These calculated values have been blurred a little, so none is exact

beta-Si3N4, O(i)-B(Si) complex
functional: approximate HSE06
remark: B_Si–O_i(0) can rearrange into a lower defect; B_Si–O_i can rearrange into a lower defect
(0/-1) defect level above the top of the valence band: 1.06 eV

diamond (C), V(C)-B(C) complex
functional: approximate HSE06
E_b (isolated defects minus complex) for B(C)^-1 + V(C)^-1 -> (B(C)-V(C))^-2: -0.53 eV

β-Ga2O3 (space group C2/m), V(Ga)-S(O) complex
functional: approximate HSE06
remark: S_O–v_Ga can rearrange into a lower defect; v_Ga can rearrange into a lower defect
E_b (isolated defects minus complex) for S(O)^0 + V(Ga)^-1 -> (S(O)-V(Ga))^-1: 2.94 eV

MgO, Ti(Mg)
functional: approximate HSE06
(+2/+1) defect level above the top of the valence band: 2.8 eV

4H-SiC, Sc(Si)-Cl(C) complex
functional: approximate HSE06
(+1/0) defect level above the top of the valence band: 2.39 eV

AlN, Zr(Al)-Hf(Al) complex
functional: approximate HSE06
E_b (isolated defects minus complex) for p-type limit, E_F = E_v: -0.45 eV

cubic Y2O3 (space group Ia-3), V(Y)-F(O) complex
functional: approximate HSE06
remark: the host may rearrange around F_O–v_Y(+1)
(+1/-2) defect level below the bottom of the conduction band: 3.79 eV

bixbyite In2O3, H(i)-Zr(In) complex
functional: approximate HSE06
E_b (isolated defects minus complex) for n-type limit, E_F = E_c: 0.25 eV

monoclinic HfO2 (space group P21/c), Lu on Hf's site next to interstitial Cu
functional: approximate HSE06
E_b (isolated defects minus complex) for Lu(Hf)^-1 + Cu(i)^+2 -> (Lu(Hf)-Cu(i))^+1: 0.49 eV

rhombohedral LaAlO3 (space group R-3c), Sr on La's site next to interstitial H
functional: approximate HSE06
(0/-2) defect level above the top of the valence band: 5.21 eV

cuprite Cu2O (space group Pn-3m), Mg(i) diffusion, doubly positive
functional: approximate r²SCAN
remark: The lowest form's or the saddle's largest moves, in the smaller cell and then in HSE06, add up to over 0.8 Å, so HSE06's value is less sure
E_m (3D): 0.49 eV

bixbyite Sc2O3 (space group Ia-3), Zn(i) diffusion, net charge 0
functional: approximate r²SCAN
E_m (3D): 0.66 eV

hexagonal La2O3, Al(La)-Al(La) complex
functional: approximate HSE06
E_b (isolated defects minus complex) for neutral pair from neutral constituents: 0.69 eV

Ge, N(Ge)-B(Ge) complex
functional: approximate HSE06
(0/-1) defect level above the top of the valence band: 0.68 eV

Si, Ni(i)-Ge(Si) complex
functional: approximate HSE06
remark: Ge_Si–Ni_i(0) is lower with its parts further apart
E_b (isolated defects minus complex) for n-type limit, E_F = E_c: 0.34 eV

α-quartz GeO2 (space group P3121), P on Ge's site next to interstitial H
functional: approximate HSE06
remark: the host may rearrange around P_Ge–H_i(0)
E_b (isolated defects minus complex) for neutral pair from neutral constituents: 2.21 eV

zircon-type HfSiO4, V(O)
functional: approximate HSE06
(0/-2) defect level above the top of the valence band: 5.88 eV

GaN, O(N)-Al(Ga) complex
functional: approximate HSE06
E_b (isolated defects minus complex) for E_F = E_v + E_g/2: -0.17 eV

HfZrO4 (space group Pc), Sc on Hf's site next to Si on Hf's site, an ordered alloy
functional: approximate HSE06
remark: some electrons of Sc_Hf–Si_Hf(-2) may be the host's own; some electrons of Sc_Hf–Si_Hf(-3) may be the host's own
(-2/-3) defect level below the bottom of the conduction band: 0.37 eV

quartz (SiO2) (space group P3_221), Li(i)-C(Si) complex
functional: approximate HSE06
remark: C_Si–Li_i can rearrange into a lower defect
(0/-1) defect level above the top of the valence band: 5.17 eV

cubic CaF2, La(Ca)
functional: approximate HSE06
(+1/0) defect level above the top of the valence band: 8.26 eV

wurtzite BeO (space group P6_3mc), N–vacancy pair moving on the O sublattice, singly positive
functional: approximate HSE06
migration barrier in the (0 0 1) plane: 2.15 eV

α-Al2O3 (space group R-3c), C on Al's site next to Ca on Al's site
functional: approximate HSE06
E_b (isolated defects minus complex) for C(Al)^+1 + Ca(Al)^0 -> (C(Al)-Ca(Al))^+1: 1.03 eV

ZnTe, Mn(i) diffusion, doubly positive, unpaired electrons: 5
functional: approximate r²SCAN
E_m (3D): 0.34 eV

zinc-blende InP (space group F-43m), Sn on In's site next to Sn on In's site
functional: approximate HSE06
E_b (isolated defects minus complex) for Sn(In)^+1 + Sn(In)^+1 -> (Sn(In)-Sn(In))^+2: -0.14 eV

zincblende BAs (space group F-43m), Ca–vacancy pair moving on the B sublattice, net charge -4
functional: approximate r²SCAN
remark: The guest and the vacancy have formal charges of one sign, so they may repel, and be kept together only by the definition; The r2SCAN search in 216 sites also met a path whose top is at only about 3.2 eV
E_m (3D): 4.16 eV

GaSb, Ga(Sb)-Ga(Sb) complex
functional: approximate HSE06
(-2/-3) defect level above the top of the valence band: 0.4 eV

zincblende SiGe, H(i)-V(Si) complex, ordered alloy
functional: approximate HSE06
E_b (isolated defects minus complex) for p-type limit, E_F = E_v: 1.56 eV

GaP, As–vacancy pair moving on the P sublattice, singly negative
functional: approximate r²SCAN
E_m (3D): 2.52 eV

zinc-blende AlAs (space group F-43m), Be on Al's site next to Be on Al's site
functional: approximate HSE06
(0/-1) defect level below the bottom of the conduction band: 1.72 eV

LiTaO3 (space group R3c), Sn migration by the interstitial mechanism, rhombohedral, charge +4
functional: approximate r²SCAN
remark: In r2SCAN the search met a form with two or more host atoms on other elements' sites, 2.0 eV under the path's top
E_m (3D): 4.24 eV

monoclinic ZrO2, V(O)-Ge(Zr) complex
functional: approximate HSE06
E_b (isolated defects minus complex) for Ge(Zr)^-2 + V(O)^0 -> (Ge(Zr)-V(O))^-2: 1.2 eV